ML estimates for known or invented materials

| Formula | Space group | Theory | Maximum local magnetic moment [μB] |
|---|---|---|---|
| Zr4Cu2SnSb2Au14 | P42mc | ML-DFT (r2SCAN) | 0.220 |